yttrium orthovanadate (100)/lutetium(III) telluride (110) (Ia-3) stack | ML-r2SCAN+rVV10 with HSE06 band edges | valence offset (film less substrate): -3.95 eV
silver pertechnetate (101)/barium oxide (100) stack | ML-r2SCAN+rVV10 with HSE06 band edges | valence offset (film less substrate): -1.55 eV
Ca3BN3 (110)/calcium titanate (001) stack, lattice match 2 | ML-r2SCAN+rVV10 with HSE06 band edges | valence offset (film less substrate): 3.07 eV
sodium oxide (111)/aluminum antimonide (111)A stack, lattice match 2 | ML-r2SCAN+rVV10 with HSE06 band edges | valence offset (film less substrate): -2.36 eV
indium nitride (10-10)/AlGaN2 (100) [wurtzite (11-20)] stack | ML-r2SCAN+rVV10 with HSE06 band edges | valence offset (film less substrate): 0.87 eV
P63/mmc BaAgSb(10-10) on R-3 Ba2BiSbO6(01-12), fit 3 | ML-r2SCAN+rVV10 with HSE06 band edges | valence offset (film less substrate): 2.06 eV
Pb2OClF (001)/hexagonal gallium nitride (10-10) stack | ML-r2SCAN+rVV10 with HSE06 band edges | valence offset (film less substrate): -0.78 eV
indium antimonide (100)/potassium niobate (010) stack | ML-r2SCAN+rVV10 with HSE06 band edges | valence offset (film less substrate): 3.37 eV
hafnium silicate (100)/Y2MoO6 (010) stack, lattice match 2 | ML-r2SCAN+rVV10 with HSE06 band edges | valence offset (film less substrate): -0.81 eV
tin selenide (010) (Cmcm)/tellurium dioxide (101) stack | ML-r2SCAN+rVV10 with HSE06 band edges | valence offset (film less substrate): 2.75 eV
barium peroxide (001)/sodium fluoride (100) stack, lattice match 2 | ML-r2SCAN+rVV10 with HSE06 band edges | valence offset (film less substrate): 3.36 eV
Ba2OTe (001)/barium magnesium niobate (01-11) stack, lattice match 3 | ML-r2SCAN+rVV10 with HSE06 band edges | valence offset (film less substrate): 2.57 eV